Rough figures, taken from calculations and perturbed at random

When Si migration by the vacancy mechanism in HfO2 (Pca21) (polar orthorhombic, on Hf's site, paired with a vacancy of Hf, charge -4) is calculated with approximate r2SCAN, the [1 0 0] migration barrier is 3.26 eV.